Values estimated by a neural network for materials that may not exist.

We ran ML-r2SCAN+U and HSE06 on Bi$_{2}$MnPdO$_{6}$ [P2$_{1}$/c] and found that its static dielectric constant is 49.2.
When Li$_{18}$Mo$_{2}$WO$_{18}$ [Pbca] is calculated with ML-DFT (r2SCAN), the static dielectric constant is 11.1.
When MnHfO$_{3}$ [R$\bar{3}$] is calculated with ML-r2SCAN0, the static dielectric constant is 15.5.
We ran ML-r2SCAN+U and HSE06 on CaCr$_{3}$Pb$_{2}$F$_{18}$ [R$\bar{3}$] and found that its static dielectric constant is 9.1.
We ran ML-r2SCAN+U and HSE06 on LiUO$_{3}$ [Pnma] and found that its static dielectric constant is 20.4.
When Cu5ThO5 [C2/m] is calculated with ML-DFT (r2SCAN), the static dielectric constant is 14.3.
When YZn$_{2}$MoO$_{6}$ [R3m] is calculated with ML-DFT (r2SCAN), the static dielectric constant is 32.9.
When Na$_{2}$WF$_{6}$ [P4$_{2}$/mnm] is calculated with ML-r2SCAN+U+rVV10 and HSE06, the static dielectric constant is 5.12.
We ran ML-DFT (r2SCAN) on La$_{3}$Ti$_{2}$Si$_{4}$N$_{11}$ [P2/c] and found that its static dielectric constant is 23.7.
When silver tetrafluoroaurate [I4/mcm] is calculated with ML-DFT (r2SCAN), the static dielectric constant is 6.03.
When Sr$_{14}$Ca$_{2}$Mn$_{7}$SiO$_{29}$ [Cm] is calculated with ML-DFT (r2SCAN), the static dielectric constant is 15.4.
When AgZn$_{2}$InTe$_{4}$ [I$\bar{4}$2m] is calculated with ML-r2SCAN+rVV10, the static dielectric constant is 11.2.